At the ML-DFT-r2SCAN level, AsCaHSr in P4/nmm shows a hole effective mass along the c axis of 0.88 mₑ.